Surrogate-model predictions

film of HoTe(100) on Ho(0001) by ML-r2SCAN+rVV10 -> interface separation energy 1.44 J/m^2
film of NiSb(101̄1) on LaMg₂(100) by ML-r2SCAN+rVV10 -> interface separation energy 2.44 J/m^2
film of WN(0001) on Pd₃Sn(100) by ML-r2SCAN+rVV10 -> interface separation energy 4.83 J/m^2
film of Cs(100) on CdGeAs₂(101) by ML-r2SCAN+rVV10 (remark: this method failed a lab check: work of separation) -> interface separation energy 0.95 J/m^2
R-3m SrSn2As2(0001) on P63/mcm Ti5Si3(0001) by ML-r2SCAN+rVV10 -> interface separation energy 2.04 J/m^2
film of ScPt₃(100) on CaTiO₃(010) by ML-r2SCAN+rVV10 (remark: this method failed a lab check: work of separation) -> interface separation energy 2.69 J/m^2
film of Mo₃B₂(110) on MgB₂(101̄1) by ML-r2SCAN+rVV10 -> interface separation energy 5.15 J/m^2
film of InAs(100) on ScPtSb(100) by ML-r2SCAN+rVV10 -> interface separation energy 1.94 J/m^2
film of MgB₂(101̄1) on tetragonal PbTiO₃(210) by ML-r2SCAN+rVV10 (remark: this method failed a lab check: work of separation) -> interface separation energy 1.93 J/m^2
film of A15 W(111) on Ac₂O₃(0001) by ML-r2SCAN+rVV10 (remark: this method failed a lab check: work of separation) -> interface separation energy 2.8 J/m^2
film of Er(0001) on Ga₄GeO₈(001) by ML-r2SCAN+rVV10 (remark: this method failed a lab check: work of separation) -> interface separation energy 3.81 J/m^2
film of LaSn₃(111) on LaGa₂(0001) by ML-r2SCAN+rVV10 -> interface separation energy 2.01 J/m^2
Fm-3m InTe(100) on P42/mnm MgF2(110) by ML-r2SCAN+rVV10 (remark: this method failed a lab check: work of separation) -> interface separation energy 0.4 J/m^2
Fm-3m Al(110) on Fm-3m CaS(100) by ML-r2SCAN+rVV10 (remark: this method failed a lab check: work of separation) -> interface separation energy 0.62 J/m^2
film of CuSe₂(101) on cubic CdSe(110) by ML-r2SCAN+rVV10 (remark: this method failed a lab check: work of separation) -> interface separation energy 0.37 J/m^2
Pbcn Mo2C(010) on Im-3m Li(110) by ML-r2SCAN+rVV10 -> interface separation energy 2.63 J/m^2
Fm-3m Co2MnSn(100) on Fdd2 Ba3P4(100) by ML-r2SCAN+rVV10 (remark: this method failed a lab check: work of separation) -> interface separation energy 2.53 J/m^2
Pm-3n Nb3Te(100) on P21/m HfS3(001) by ML-r2SCAN+rVV10 (remark: this method failed a lab check: work of separation) -> interface separation energy 2.32 J/m^2
film of MoC(101̄0) on Ca₃WO₆(001) by ML-r2SCAN+rVV10 (remark: this method failed a lab check: work of separation) -> interface separation energy 1.73 J/m^2
film of NdPt₂(110) on ZrB₂(101̄1) by ML-r2SCAN+rVV10 -> interface separation energy 3.33 J/m^2
film of Nd₂O₂Se(0001) on Bi₂O₂Se(112) by ML-r2SCAN+rVV10 -> interface separation energy 0.76 J/m^2
film of TiSb₂(112) on InSbS₃(001) by ML-r2SCAN+rVV10 (remark: this method failed a lab check: work of separation) -> interface separation energy 0.81 J/m^2
film of Ti₅Se₄(100) on Na₂HgO₂(001) by ML-r2SCAN+rVV10 (remark: this method failed a lab check: work of separation) -> interface separation energy 1.01 J/m^2
R-3m AgScO2(01-12) on Pbam Ca2SnO4(101) by ML-r2SCAN+rVV10 -> interface separation energy 1.06 J/m^2